A fitted model's guesses for materials that may not exist.

Task: estimate the ML-r2SCAN+rVV10 with HSE06 band edges result for Fm-3m TiN(100) on R3m RbIO3(11-20) (remark: this method failed a lab check).
Answer: electron barrier 1.0 eV